Machine-learning estimates, not calculations

ML-predicted r2SCAN+rVV10 run on Ag(111)/NaCl(110) interface (remark: this method failed a lab check: a work of adhesion's change between two substrates) finished: ideal work of separation = 0.47 J/m^2
ML-predicted r2SCAN+rVV10 run on Pd5B2(100) [C2/c]/Ta2Ni(110) [I4/mcm] finished: ideal work of separation = 4.52 J/m^2
ML-predicted r2SCAN+rVV10 run on GaS(0001) [P6_3/mmc]/MgSiAs2(100) [I-42d] finished: ideal work of separation = 0.32 J/m^2
ML-predicted r2SCAN+rVV10 run on BaSnO3(100) [Pm-3m]/CaTe(100) [Fm-3m] finished: ideal work of separation = 0.94 J/m^2
ML-predicted r2SCAN+rVV10 run on Pd2B(010) [Pnnm]/NaHF2(01-12) [R-3m] (remark: this method failed a lab check: work of separation) finished: ideal work of separation = 0.41 J/m^2
ML-predicted r2SCAN+rVV10 run on LaPb3(111) [Pm-3m]/Al(111) [Fm-3m] finished: ideal work of separation = 1.33 J/m^2
ML-predicted r2SCAN+rVV10 run on Be(10-10) [P6_3/mmc]/Pt2Si(112) [I4/mmm] finished: ideal work of separation = 3.16 J/m^2
ML-predicted r2SCAN+rVV10 run on CuGaSe2(101) [I-42d]/CdS(110) [F-43m] finished: ideal work of separation = 0.53 J/m^2
ML-predicted r2SCAN+rVV10 run on YZn(110) [Pm-3m]/Mo3Si(100) [Pm-3n] finished: ideal work of separation = 3.23 J/m^2
ML-predicted r2SCAN+rVV10 run on P-6m2 WN(0001) on Cmcm YGe3(010) finished: ideal work of separation = 4.6 J/m^2
ML-predicted r2SCAN+rVV10 run on PtSn2(111) [Fm-3m]/ScF3(110) [Pm-3m] (remark: this method failed a lab check: work of separation) finished: ideal work of separation = 0.28 J/m^2
ML-predicted r2SCAN+rVV10 run on K(111) [Im-3m]/TaNi2(110) [I4/mmm] finished: ideal work of separation = 1.13 J/m^2